Output of a DFT surrogate for known or invented materials

LiRaYS₃ in Cmcm, #63, temp. 300 K / ML-DFT (r2SCAN) / phonon thermal conductivity of the isotopically pure crystal 2.63 W/m-K
Al₁₂InGa₂Sb₁₅ in I4̄, #82 / ML-r2SCAN+rVV10 / direction-averaged phonon thermal conductivity of the isotopically pure crystal at 300 K from the Boltzmann transport equation with r2SCAN 27.6 W/m-K